Within ML-DFT-r2SCAN, RhAu2Al8 in Immm is found to have a reflectance at 450 nm of 59.8 %.
Within ML-DFT-r2SCAN, Hf2MoCo3 in P6_3/mmc is found to have a universal anisotropic index of 0.57.
A neutral Li vacancy defect in Li7TaO6 in R3 (in the lithium-rich limit) was studied in ML-DFT-r2SCAN, where its ΔM_tot equals 0.97 Bohr magnetons.
Mg9Ga7Cu2Sn9Pt4 in P4/nmm was studied in ML-DFT-r2SCAN, where its DOS at E_F with SOC equals 0.288 per eV per atom.